Task: estimate the ML-r²SCAN+rVV10 result for Pu2P2O6 (#14).
Answer: isotropic average of the lattice thermal conductivity tensor at room temperature without isotopic disorder (phonon Boltzmann equation, r2SCAN meta-GGA) 3 W m-1 K-1